compound  space group  functional  result
LiPbPO4  P6_1  ML-DFT-r2SCAN  effective hole mass 3.09 m_0
amorphous silicon scandium titanium oxynitride (Si0.8Sc0.14Ti0.06O1.31N0.414)  -  an ML model of a learned potential  mass per unit volume 2.66 g/cm3